Estimated by a model fitted to DFT

monoclinic HfO2, one Nb atom in place of a host Hf atom and one Te atom in place of a host O atom side by side; surrogate HSE06; pair binding energy (Nb_Hf(-1) + Te_O(-1) → Nb_Hf–Te_O(-2)) 0.88 eV
4H-SiC, F in place of one C atom next to S substituting for C; ML-estimated HSE06; pair binding energy at total charge +3 0.16 eV
α-Al2O3, nearest-neighbour configuration of Sn at a site normally held by Al and a single Ba atom replacing Al; ML-HSE06; complex binding energy for total charge -2 0.03 eV
Ga2O3 (C2/m), C migration by the interstitial mechanism, β-phase, charge -2; surrogate HSE06; migration energy 1.65 eV